These calculated values have been blurred a little, so none is exact

With approximate HSE06, we obtain for the H_i-Al_Hf associate in HfO2 (hafnia) [#29] an association energy ((Al_Hf–H_i)× formed from Al_Hf′ + H_i•, positive if bound) of 1.04 eV. With approximate HSE06, we obtain for the Nb_W-N_S associate in tungstenite (tungsten disulfide) [#194] an association energy ((N_S–Nb_W)′′ formed from N_S′ + Nb_W′, positive if bound) of -0.46 eV. Calculations on a Sr_La center in rhombohedral perovskite LAO with approximate HSE06 yield a (0/-) charge transition level above the VBM of 0.28 eV. With approximate HSE06, we obtain for C on N's site next to Zn on Al's site in wurtzite AlN [P63mc] an association energy (neutral pair from neutral constituents, positive if bound) of 1.13 eV. Calculations on Si-vacancy-assisted migration of Si-site Ga in 4H-silicon carbide [#186] (q=-1, unpaired electrons: 2) with approximate HSE06 yield an E_m in the (0 0 1) plane of 5.84 eV. Calculations on the Si_i-P_Si associate in diamond cubic silicon [#227] with approximate HSE06 (remark: P_Si–Si_i(0) has rearranged away from the named sites) yield an association energy (Fermi level in the middle of the gap, positive if bound) of 0.67 eV. With approximate HSE06, we obtain for N on O's site next to P on Si's site in HfSiO4 [I41/amd] (remark: N_O–P_Si(+5) may not be converged) a (5+/2+) charge transition level above the VBM of 0.79 eV. Calculations on diffusion of interstitial B in α-quartz silica [#154] (q=-1) with approximate r²SCAN (remark: The r2SCAN search in the smaller supercell gave a path whose top lies 0.4 eV above this path's highest saddle in that same cell) yield a migration barrier in all three dimensions of 2.45 eV.